The numbers that follow are not calculations or measurements: all are machine-learned estimates of what the specified method would give. Some random noise has been added.

The ML-predicted r2SCAN value of the dopant segregation energy (positive if the dopant prefers the semiconductor interior to every interface site) for the Te-on-Ge substitution located at the Ge(111)/PdGe boundary (remark: an idealized interface) is -2.7 eV.
Property: neutral binding energy (referenced to the two isolated neutral defects, positive if pairing is favoured); system: a single Te atom replacing Ge immediately neighbouring an interstitial S atom in germanium; ML-predicted HSE06 value: 1.0 eV.
The short answer is that the ML-predicted HSE06 neutral complex binding energy for the 1NN complex of Ag substituting for Si with interstitial Li in SiGe is 1.6 eV.
Method: ML-predicted HSE06; property: interstitial trapping energy (energy before capture minus energy after, neutral charge states throughout); structure: a cluster of two Be substituted next to a vacancy in Si with one Zn atom in an interstitial position attached; value: 3.5 eV.
For α-quartz SiO2 with a single Li interstitial sitting right next to Sn on the Si sublattice, the neutral complex binding energy at the ML-predicted HSE06 level of theory is 1.1 eV.
At the ML-predicted r2SCAN level, the dopant segregation energy (positive if the dopant prefers the semiconductor interior to every interface site) for an interface between IrSi and SiGe(001) containing Ru at an interstitial site (remark: an idealized interface) is -1.4 eV.
For the Sc2Pt/Si(001) heterointerface hosting the Cu interstitial (remark: an idealized interface), the energy of segregation (dopant at the optimal interface site minus dopant in the semiconductor) expected from ML-predicted r2SCAN is about -1.5 eV.
Next is the Te-on-Si substitution sitting between the NbAl3 film and the Si(001) surface (remark: an idealized interface), where ML-predicted r2SCAN puts the segregation energy (final minus initial energy as the dopant leaves the semiconductor interior for the best interface site) at -1.2 eV.
For the pair binding strength (energy by which the neutral pair lies below its separate neutral constituents) for WS2 (P63/mmc) containing a single Mg atom replacing W and a vacancy left by a missing S atom as nearest neighbours, the ML-predicted HSE06 value is 1.41 eV.
The interfacial work of separation (both surfaces relaxed, impurity retained by the one that binds it more strongly) for the Ag(001)/ZrN(001) (rock salt structure) junction incorporating H at 6.7 atoms per nm² (remark: this method has passed no lab check, and failed one on pairs that react), according to ML-predicted r2SCAN+rVV10, is 1.7 J/m2.
Question: For Cu(111) bonded to IrO2(101) (rutile structure) with N at 8.2 atoms per nm² in between (remark: not checked against measurements), what is the separation energy per unit area (after relaxation, impurity kept on the side that minimizes the energy) in ML-predicted r2SCAN? Answer: 1.01 J/m2.
For the interface between RuAl(110) and β-YF3-type YF3(001) containing H impurities at 4.6e14 cm⁻² (remark: this method failed a lab check: a work of adhesion's change between two substrates), we find the ML-predicted r2SCAN+rVV10 work of separation (relaxed separated slabs minus the joined interface, per unit area, with the impurity on its preferred side) to be 0.56 J/m2.
In the ML-predicted r2SCAN description of the Mo(110)/Ru-ended caesium chloride-type RuSi(111) interface after the addition of O at a dose of 8.5e14 cm^-2 (remark: not checked against measurements), the work of separation (relaxed separated slabs minus the joined interface, per unit area, with the impurity on its preferred side) is 1.2 J/m2.
Evaluating the segregation energy for one Pd atom in an interstitial position at the interface between TiB2 and Si(111) (remark: an idealized interface) with ML-predicted r2SCAN gives -1.43 eV.
The ML-predicted r2SCAN+rVV10 functional places the relaxed film-substrate work of separation for the interface between Sb(0001) and B-ended ZrB2(0001) (aluminium diboride structure) containing a sheet density of 6.7e14 N atoms per cm² (remark: this method has passed no lab check, and failed one on pairs that react) at 0.6 J/m2.
